Estimates, from a fitted model

For each compound: ML-estimated band gap [eV]; ML-estimated melting temperature [kelvin]
I0.94Br0.06F5 4.04 310
Nd3GaS5.7Se0.3 2.55 1600
Mg0.12Zn0.88O 3.51 2000
CsSn0.1Ge0.9Br3 (R3m, #160) 2.38 700
YCuS1.8I0.2 2.31 1500
RbYb0.9Ho0.1Se2 2.00 1500
Na2ZrS6 2.41 1000
Mg4K2B4O11 6.54 1500